Machine-learning estimates, not calculations

With ML-estimated HSE06, we obtain for diffusing As interstitials carrying total charge +1 in LiTaO3 (rhombohedral) a migration enthalpy of 1.11 eV. Calculations on Ti at a Zr site beside substitutional P on the Zr sublattice in baddeleyite (ZrO2) with surrogate HSE06 yield a binding energy for P_Zr(+2) + Ti_Zr(+1) → P_Zr–Ti_Zr(+3) of 0.26 eV. Calculations on a single Ca atom replacing Ga in the first coordination shell of Sc substituting for Ga in wurtzite GaN with ML-predicted HSE06 yield a binding energy of the +1 complex of 0.07 eV. Calculations on the C_Hf-Ta_Hf pair in monoclinic HfO2 (P21/c) with surrogate HSE06 yield a binding energy (positive if they attract) (between neutral defects) of 0.96 eV. With ML-HSE06, we obtain for Ga at an Al site next to Sn at an Al site in α-Al2O3 an association energy for Ga_Al(-2) + Sn_Al(-1) → Ga_Al–Sn_Al(-3) of -0.22 eV. With surrogate HSE06, we obtain for H_C with a neighbouring V_C, q = +1 in diamond a kinetic barrier to long-range diffusion of 4.21 eV. With estimated HSE06, we obtain for one N atom in place of a host O atom as a nearest neighbour of one F atom in an interstitial position in wurtzite ZnO a neutral binding energy of 1.1 eV. With ML-estimated HSE06, we obtain for the In_Si-N_i complex in diamond cubic Si a binding energy of the complex formed via In_Si(-1) + N_i(+1) → In_Si–N_i(0) of 1.09 eV. With ML-estimated HSE06, we obtain for a complex of a Cr interstitial and a Li interstitial in bulk hexagonal BN a binding energy, neutral complex from neutral partners of 2.13 eV. With surrogate HSE06, we obtain for Ge at a site normally held by Si adjacent to a single Re atom replacing Si in α-quartz SiO2 (P3221) (remark: shallow levels aren't counted) a transition level above valence band (+3/+2) of 0.7 eV. Calculations on the Nb interstitial in the +5 charge state in MgO (Fm-3m) (rock-salt) with ML-predicted HSE06 yield a migration enthalpy of 3.55 eV. Calculations on the nearest-neighbour configuration of a single La atom replacing Sn and one Ag atom in place of a host Sn atom in romarchite (SnO) with ML-predicted HSE06 (remark: shallow levels aren't counted) yield a position of the 0/-2 level above the VBM of 0.6 eV.